Estimates from a network trained on simulations for possibly hypothetical materials (not first-principles results).

ML-HSE06 hybrid DFT gives the (100) orthorhombic Mg$_{2}$SnS$_{4}$ surface in Pnma, No. 62 (from the bulk band edges) an E$_{vac}$ − E$_{VBM}$ of 7.7 eV.
ML-HSE06 hybrid DFT gives the (101) triclinic C$_{13}$H$_{9}$CdN$_{5}$S$_{5}$ surface in P$\bar{1}$, No. 2 (from the bulk band edges) an E$_{vac}$ − E$_{VBM}$ of 6.4 eV.
ML-r²SCAN+rVV10 predicts that the (100) surface of BaCaMgP2 in Cmc21 (from the bulk band edges) has an E$_{vac}$ − E$_{VBM}$ of 3.8 eV.
ML-r²SCAN+rVV10 gives the (102) tetragonal RaMg$_{2}$Bi$_{2}$ surface in I4/mmm, No. 139 (from the bulk band edges) an E$_{vac}$ − E$_{VBM}$ of 3.6 eV.
ML-HSE06 hybrid DFT predicts that the (110) triclinic MnZrV$_{2}$O$_{6}$ surface in P1, No. 1 (from the bulk band edges) has an E$_{vac}$ − E$_{VBM}$ of 5.2 eV.
ML-HSE06 hybrid DFT gives the (100) monoclinic Li$_{2}$SrO$_{2}$ surface in C2/m, No. 12 (from the bulk band edges) an E$_{vac}$ − E$_{VBM}$ of 4.6 eV.
ML-r²SCAN+rVV10 predicts that the (110) orthorhombic MgZnSe$_{2}$ surface in Pmn2$_{1}$, No. 31 (from the bulk band edges) has an E$_{vac}$ − E$_{VBM}$ of 6.3 eV.
ML-HSE06 hybrid DFT gives the (001) orthorhombic YRbSe$_{2}$ surface in P2$_{1}$2$_{1}$2$_{1}$, No. 19 (from the bulk band edges) an E$_{vac}$ − E$_{VBM}$ of 4.7 eV.
ML-HSE06 hybrid DFT predicts that the (001) orthorhombic Ca$_{2}$DyHf$_{2}$Br$_{15}$ surface in Cmcm, No. 63 (from the bulk band edges) (remark: 4f levels left out) has an E$_{vac}$ − E$_{VBM}$ of 7.8 eV.
ML-HSE06 hybrid DFT predicts that the (211) surface of SrSiO3 in P-43m (from the bulk band edges) has an E$_{vac}$ − E$_{VBM}$ of 7.2 eV.
ML-HSE06 hybrid DFT gives the ($\bar{1}$11) triclinic Fr$_{2}$S$_{2}$O$_{7}$ surface in P$\bar{1}$, No. 2 (from the bulk band edges) an E$_{vac}$ − E$_{VBM}$ of 7.9 eV.
ML-r2SCAN meta-GGA predicts that the (111) monoclinic Cs$_{12}$Mg$_{5}$Ag$_{8}$Ge$_{10}$Se$_{30}$ surface in P2, No. 3 (from the bulk band edges) has an E$_{vac}$ − E$_{VBM}$ of 4.6 eV.
ML-r²SCAN+rVV10 gives the (10$\bar{1}$) monoclinic SiGeSeS$_{2}$ surface in C2/m, No. 12 (from the bulk band edges) an E$_{vac}$ − E$_{VBM}$ of 5.5 eV.
ML-HSE06 hybrid DFT predicts that the (100) monoclinic CaFeGe$_{2}$O$_{6}$ surface in C2/c, No. 15 (from the bulk band edges) has an E$_{vac}$ − E$_{VBM}$ of 4.4 eV.
ML-HSE06 hybrid DFT predicts that the (101) surface of MnF2 in P42/nmc (from the bulk band edges) has an E$_{vac}$ − E$_{VBM}$ of 7.5 eV.
ML-r²SCAN+rVV10 predicts that the (11$\bar{2}$3) rhombohedral HfNBr surface in R$\bar{3}$m, No. 166 (from the bulk band edges) has an E$_{vac}$ − E$_{VBM}$ of 6.2 eV.
ML-r2SCAN meta-GGA gives the (210) orthorhombic Na$_{2}$CdGeS$_{4}$ surface in Pna2$_{1}$, No. 33 (from the bulk band edges) an E$_{vac}$ − E$_{VBM}$ of 6.0 eV.
ML-HSE06 hybrid DFT predicts that a (010)-oriented surface of orthorhombic RbUO$_{2}$(BO$_{3}$) in Pbcm, No. 57 (from the bulk band edges) has an E$_{vac}$ − E$_{VBM}$ of 6.7 eV.
ML-HSE06 hybrid DFT predicts that the (110) tetragonal InTiSbO$_{6}$ surface in P4$_{2}$nm, No. 102 (from the bulk band edges) has an E$_{vac}$ − E$_{VBM}$ of 8.7 eV.
ML-HSE06 hybrid DFT gives the (110) tetragonal Ga$_{4}$SnSb$_{2}$Se surface in I$\bar{4}$2m, No. 121 (from the bulk band edges) an E$_{vac}$ − E$_{VBM}$ of 4.9 eV.
ML-r2SCAN meta-GGA predicts that the (01$\bar{1}$2) rhombohedral BaTeF$_{6}$ surface in R$\bar{3}$m, No. 166 (from the bulk band edges) has an E$_{vac}$ − E$_{VBM}$ of 6.7 eV.
ML-HSE06 hybrid DFT gives the (111) monoclinic Ca$_{2}$Sr$_{2}$As$_{3}$ surface in C2/m, No. 12 (from the bulk band edges) an E$_{vac}$ − E$_{VBM}$ of 2.9 eV.
ML-HSE06 hybrid DFT predicts that the (110) orthorhombic RbKSiO$_{3}$ surface in Ama2, No. 40 (from the bulk band edges) has an E$_{vac}$ − E$_{VBM}$ of 4.8 eV.
ML-HSE06 hybrid DFT gives the (110) cubic Ba$_{3}$Al$_{3}$N$_{5}$ surface in P2$_{1}$3, No. 198 (from the bulk band edges) an E$_{vac}$ − E$_{VBM}$ of 2.6 eV.